Estimated by a model fitted to DFT

Calculations on a nearest-neighbor pair of N at an O site and Fe at a Sn site in rutile SnO2 with surrogate HSE06 yield a binding energy for E_F pinned at the valence band's top of -0.2 eV.
With estimated HSE06, we obtain for an extra Fe atom between lattice sites adjacent to Ge on the Zr sublattice in m-ZrO2 (remark: shallow levels aren't counted) a +1/-1 ionization level above the VBM of 3.47 eV.
Calculations on substitutional cobalt on the silicon sublattice beside a beryllium atom occupying a germanium site in SiGe, ordered as zinc blende (the real alloy is random) with ML-HSE06 yield a binding energy associated with Be_Ge(-2) + Co_Si(+1) → Be_Ge–Co_Si(-1) of 0.95 eV.
Calculations on W at a site normally held by Hf in the first coordination shell of Na occupying one Hf site in monoclinic HfO2 with ML-HSE06 (remark: shallow levels aren't counted) yield a +2/+1 level relative to the VBM of 0.44 eV.
Calculations on Ta_i [+5] in Al2O3 (θ-phase) with surrogate r2SCAN yield an activation energy for migration of 2.33 eV.
With ML-r2SCAN, we obtain for W(C) diffusing via V(C) in the 0 charge state in 3C-SiC an energy barrier for diffusion (excluding formation) of 4.64 eV.
Calculations on mobile interstitial Ti [+2] in silicon with estimated r2SCAN yield an activation energy for migration of 1.58 eV.
With ML-estimated HSE06, we obtain for the 1NN complex of the In-on-C substitution with substitutional Ge on the C site in C [Fd-3m] a neutral binding energy of -1.05 eV.
With estimated HSE06, we obtain for the Ta-on-Hf substitution as a nearest neighbour of the F_i defect in HfSiO4 [I41/amd] an association energy for Ta_Hf(-1) + F_i(-1) → Ta_Hf–F_i(-2) of -0.01 eV.
With ML-HSE06, we obtain for the 1NN complex of the F-on-O substitution with Zr on the La sublattice in rhombohedral LaAlO3 [R-3c] an equilibrium binding energy at the conduction band's bottom of 0.17 eV.
With estimated HSE06, we obtain for N on O's site next to a vacancy of Si in alpha-quartz SiO2 [P3221] a fixed-charge binding energy (q = -1) of 3.27 eV.
Calculations on interstitial W atoms, q = +2 in zinc-blende ZnTe with surrogate r2SCAN yield a migration energy of 1.19 eV.
With ML-estimated HSE06, we obtain for Ag interstitial in the +2 charge state in bixbyite In2O3 a kinetic barrier to long-range diffusion of 0.62 eV.
Calculations on strontium replacing a silicon atom beside oxygen substituting for nitrogen in β-Si3N4 with ML-estimated HSE06 (remark: shallow levels aren't counted) yield a position of the 0/-1 level above the VBM of 1.4 eV.
With ML-HSE06, we obtain for Sn on B's site next to interstitial Cu in bulk hexagonal BN (remark: shallow levels aren't counted) a +2/+1 thermodynamic level (from VBM) of 1.91 eV.
Calculations on As on interstitial sites in the -1 charge state in Sc2O3 [Ia-3] (bixbyite) with ML-r2SCAN yield a migration barrier of 1.27 eV.
With ML-estimated HSE06, we obtain for the Ge-on-Hf substitution with a single As atom replacing O as its nearest neighbour in HfZrO4 [Pc] (an ordered alloy) (remark: shallow levels aren't counted) a transition level above valence band (+5/+3) of 1.79 eV.
Calculations on fluorine replacing a nitrogen atom paired with sulfur replacing a nitrogen atom in wurtzite GaN with ML-HSE06 (remark: shallow levels aren't counted) yield a ε(+3/+1) referenced to the valence band edge of 1.94 eV.
Calculations on the Se_O-O_i pair in hexagonal La2O3 [P-3m1] with surrogate HSE06 yield a binding energy (positive if they attract) (Se_O(0) + O_i(-2) → Se_O–O_i(-2)) of 0.49 eV.
Calculations on interstitial Na next to interstitial O in wurtzite AlN [P63mc] with ML-HSE06 (remark: shallow levels aren't counted) yield a transition level below conduction band (+1/-1) of 3 eV.
With ML-predicted r2SCAN, we obtain for vacancy-mediated Sr_Al (V_Al partner) in Al (fcc) an energy barrier for diffusion (excluding formation) of 1.55 eV.
With surrogate r2SCAN, we obtain for S_Ti with a neighbouring V_Ti in TiN (rock-salt) an activation energy for migration of 3.73 eV.
Calculations on Pd interstitial carrying total charge +2 in zinc-blende GaP with surrogate HSE06 yield an energy barrier for diffusion (excluding formation) of 0.8 eV.
With surrogate HSE06, we obtain for a complex of P replacing a Be atom and an extra, interstitial Fe atom in wurtzite BeO [P63mc] (remark: shallow levels aren't counted) a transition level above valence band (+5/+3) of 2.11 eV.
Calculations on the Ag_Zn-Cu_Zn pair in wurtzite ZnO with ML-estimated HSE06 (remark: shallow levels aren't counted) yield an energy of the +1/0 transition above the valence band top of 0.27 eV.
With surrogate HSE06, we obtain for a complex of a boron atom occupying a titanium site and silicon in place of one titanium atom in rutile TiO2 an association energy for B_Ti(-1) + Si_Ti(0) → B_Ti–Si_Ti(-1) of 0.18 eV.
With ML-HSE06, we obtain for the first-neighbour pair formed by Ca at a site normally held by Si and the C_N substitutional defect in sinoite (Si2N2O) a binding energy (positive if they attract) (C_N(0) + Ca_Si(-1) → C_N–Ca_Si(-1)) of 0.75 eV.
With ML-predicted HSE06, we obtain for In at a Ca site paired with interstitial F in CaF2 [Fm-3m] (remark: shallow levels aren't counted) a 0/-2 ionization level above the VBM of 8.15 eV.
With ML-predicted HSE06, we obtain for an As_Ge substitution next to an extra, interstitial Cr atom in rutile GeO2 [P42/mnm] a binding energy of the neutral pair of 1.15 eV.
With ML-predicted HSE06, we obtain for the V_Mg defect as a nearest neighbour of the Zr_Mg substitutional defect in periclase (MgO) (remark: shallow levels aren't counted) a transition level above valence band (+2/+1) of 0.06 eV.
Calculations on a F atom occupying an O site next to an extra, interstitial Mn atom in cuprite Cu2O with ML-estimated HSE06 yield a binding energy with pair and constituents neutral of 1.69 eV.
Calculations on Pt_Si + V_Si complex in NiSi2 (fluorite-type) with ML-r2SCAN yield a long-range migration barrier of 1.9 eV.